Values estimated by a neural network for possibly hypothetical materials.

| compound | symmetry | method | remark | result |
|---|---|---|---|---|
| Y2Te5O13 | #2 | ML-r2SCAN+rVV10 | without LO-TO splitting | top zone-centre optical mode 810 cm⁻¹ |
| CoCuSiPb3S19 | #11 | ML-r2SCAN meta-GGA | - | compression modulus 22.8 GPa |